A fitted model's guesses (not calculations):

formula & functional & remark & n-type barrier height [eV] \\
\hline
I4/m Zr5Te4(110) on Cmcm Sr2Ta2O7(010) & ML-r²SCAN+rVV10 with HSE06 band edges & this method failed a lab check & 0.03 \\
PtSi(100)/Cs$_2$PtC$_2$(10$\bar{1}$0) Schottky contact & ML-r²SCAN+rVV10 with HSE06 band edges & this method failed a lab check & 1.52 \\
ZrRh$_3$(110)/CaF$_2$(110) Schottky contact & ML-r²SCAN+rVV10 with HSE06 band edges & this method failed a lab check & 2.75 \\
Pm-3m RuAl(100) on Fm-3m CaO(100) & ML-r²SCAN+rVV10 with HSE06 band edges & this method failed a lab check & 2.10 \\
IrO$_2$(110)/InAs(100) Schottky contact & ML-r²SCAN+rVV10 with HSE06 band edges & this method failed a lab check & -0.05 \\
Pnma Ni2Si(001) on C2/m Al2O3(100) & ML-r²SCAN+rVV10 with HSE06 band edges & this method failed a lab check & 2.42 \\
I41md NbAs(101)/Cmcm BaPtO3(001) stack & ML-r²SCAN+rVV10 with HSE06 band edges & this method failed a lab check & 1.22 \\
Pm-3m YPt3(100) on I-4 Cu2ZnGeTe4(001) & ML-r²SCAN+rVV10 with HSE06 band edges & this method failed a lab check & 0.14 \\
Pm-3m HfRu(110) on R-3 CaSnF6(01-12) & ML-r²SCAN+rVV10 with HSE06 band edges & this method failed a lab check & 0.71 \\
R32 Ni3S2(10-11) on P213 RuSi(110) & ML-r²SCAN+rVV10 with HSE06 band edges & this method failed a lab check & 0.41 \\
NdTe(100)/CuPN$_2$(110) Schottky contact & ML-r²SCAN+rVV10 with HSE06 band edges & this method failed a lab check; 4f levels left out & 1.97 \\
LaCu$_2$(10$\bar{1}$1)/Sb$_2$TeSe$_2$(0001) Schottky contact & ML-r²SCAN+rVV10 with HSE06 band edges & this method failed a lab check & -0.17 \\